Surrogate-model predictions for known or invented materials:

ML-DFT-r2SCAN run on La6Pd23C (Fm-3m) finished: bulk modulus = 131 GPa